Machine-learning estimates, not calculations

compound	functional	work of separation [J/m²]
P42/mnm TaO2(100) on Pm-3m ThRh3(100)	ML-predicted r2SCAN+rVV10	2.1